To the reader: each result here is what a machine-learned model estimates the named functional would give, not a calculation or measurement. Some random noise has been added.

When a substitutional N atom at the plane of contact between TaB2 and Si(110) (remark: an idealized interface) is treated with ML-estimated r2SCAN, the bulk-to-interface transfer energy (dopant energy at the best interface site minus that in the semiconductor) is -2.7 eV.
The ML-estimated r2SCAN value of the work of separation for the CoAl(110)/Hf-ended HfB2(0001) (aluminium diboride structure) interface with 9.4 atoms of B per square nanometre (remark: not checked against measurements) is about 4.1 J/m².
The relaxed work of separation (cost per unit area of detaching the film, with the impurity on the more favourable face) obtained with ML-estimated r2SCAN+rVV10 for a layer of TiN(001) on a substrate of Ta-ended Ta2AlC(0001) (211 MAX structure) with 10.2 atoms/nm² of H sandwiched between them (remark: this method has passed no lab check, and failed one on pairs that react) is about 1.0 J/m².
Using ML-estimated r2SCAN, we find that the relaxed work of adhesion for the La(111)/Ti2N(101) (anti-rutile structure) interface with 2.6 atoms/nm² of F (remark: not checked against measurements) is 1.7 J/m².
Checked the ML-estimated HSE06 binding energy for C at a site normally held by Mo and an adsorbed Cu atom in adjacent positions in the monolayer MoTe2 lattice (remark: all defects neutral) and got about 2.69 eV.
If ML-estimated r2SCAN+rVV10 is used for Cu(001) deposited over 8.5 atoms/nm² of B on Fe2P-type Pd2Si(11-21) (remark: this method has passed no lab check, and failed one on pairs that react), the resulting relaxed work of separation (impurity left on the energetically preferred surface) is about 2.5 J/m².
Result for a film of Zr(0001) on rhombohedral trifluoride-type AlF3(11-20) with Mn at a dose of 5.8e14 cm^-2 at the interface (remark: this method failed a lab check: a work of adhesion's change between two substrates), ML-estimated r2SCAN+rVV10 level, work of separation (relaxed separated slabs minus the joined interface, per unit area, with the impurity on its preferred side): 0.76 J/m².
With exchange and correlation described by ML-estimated r2SCAN, the minimum segregation energy (interface minus semiconductor interior, at the most favourable site) for the Pt_i defect at the LaB6/Si(001) interface (remark: an idealized interface) is -2.48 eV.
Modelling an extra Al atom between lattice sites held at the dopant-decorated vacancy Ge2V in Si (Fd-3m) with ML-estimated HSE06, one finds that the capture energy (drop in energy on adding one neutral interstitial to the neutral cluster) is 6.27 eV.
For RuAl(110) on rhombohedral oxyfluoride-type YOF(0001) with 5.0 atoms of O per square nanometre where the two meet (remark: this method failed a lab check: a work of adhesion's change between two substrates), the relaxed separation work expected from ML-estimated r2SCAN+rVV10 is 0.6 J/m².
We consider the Ti5Si3 (Mn5Si3 type)/Ge(001) interface with S at an interstitial site (remark: an idealized interface), for which the ML-estimated r2SCAN interface segregation energy (referenced to the dopant inside the semiconductor, negative if the best interface site attracts it) is about -1.99 eV.
The short answer is that the ML-estimated r2SCAN+rVV10 relaxed separation work for NiAl(110) in contact with K-ended KMgF3(001) (cubic perovskite structure) across an interface containing 5.3 C atoms per square nanometre (remark: this method failed a lab check: a work of adhesion's change between two substrates) is 0.60 J/m².
